Output of a DFT surrogate for known or invented materials (not simulated directly).

Q: What does ML-r2SCAN+rVV10 give for Ti2O3(11-20) (R-3c) on NbAs(001) (I41md)?
A: The work function difference (Ti2O3 minus NbAs) is -0.39 eV.

Task: estimate the ML-r2SCAN meta-GGA result for Cs6 Fr6 P8 W1 Zr1 in No. 186.
Answer: cohesive energy including spin-orbit coupling 2.80 eV per atom

Q: What does ML-r2SCAN meta-GGA give for Ag1 Cd2 S4 Y1 in No. 31 (temp. 300 K)?
A: The coherence contribution to lattice thermal conductivity in percent is 11.1.

Q: What does ML-r2SCAN meta-GGA give for Ag3 Ba2 Ga4 in No. 69?
A: The reflectivity (450 nm) is 58.1 %.

Task: estimate the ML-HSE06 hybrid DFT result for Cs2SnI4Cl2 in Ama2.
Answer: predicted minimum direct band gap with spin-orbit coupling 1.52 eV

Task: estimate the ML-r2SCAN meta-GGA result for Ca1 F8 Ni2 Sr1 in No. 82.
Answer: maximum polar LO phonon wavenumber 534 cm-1

Q: What does ML-r2SCAN meta-GGA give for Pd3AuAl2 in P4/mmm?
A: The absorptive part ε_2 of the complex permittivity for 633 nm light is 9.8.

Task: estimate the ML-r2SCAN+rVV10 result for Cr2 Si1 W1 in No. 225.
Answer: net magnetic moment μ 0.241 Bohr magnetons per atom